A fitted model's guesses.

Compound & Symmetry & Case & Theory & Remark & Result \\
\hline
ZrS$_2$ monolayer/TaN (110) & - & - & ML-r2SCAN+rVV10 & - & unrelaxed work of separation 2.23 J/m² \\
TaMg$_2$O$_4$ & Cc & - & ML-r2SCAN & - & bulk modulus 159 GPa \\
Rh2TiAl & I4/mmm & Ti and Rh on each other's sites, charge: 0 & ML-r2SCAN & - & energy to exchange two nearby atoms 2.37 eV \\
GaAs/Al0.625Ga0.375As0.8125Sb0.1875 on In0.25Al0.75As(001) & - & - & ML-HSE06 with spin–orbit coupling & this method failed a lab check & electron barrier from the first layer into the second 0.50 eV \\